Machine-learning estimates, not calculations

ML-predicted r2SCAN+rVV10 predicts that SrCuAs (10-10) on a ZnRh2O4 (100) substrate has a work of separation of 2.24 J/m².